Rough figures, taken from calculations and perturbed at random.

Result for Mg diffusing interstitially in ordered zincblende In0.5Ga0.5As (No. 115, q = +2), approximate r2SCAN level, Em in the (0 0 1) plane: about 0.45 eV.
This section concerns the (H(i)–Ge(C)) defect complex in C (carbon) (No. 227) (remark: Ge_C–H_i(0) is lower with its parts further apart), whose Eb for neutral defects (positive if bound) in approximate HSE06 is -0.07 eV.
We consider LaAlO3/SrTiO3 on LSAT(001) (remark: this method failed a lab check: barrier for electrons), for which the approximate dielectric-dependent hybrid+SOC CBO (second layer − the first layer) is about -1.86 eV.
The approximate r2SCAN result for the metastable (+1/0) charge transition level above the VBM of the (H(i)–H(i)) defect complex in wurtzite beryllia is 1.45 eV.
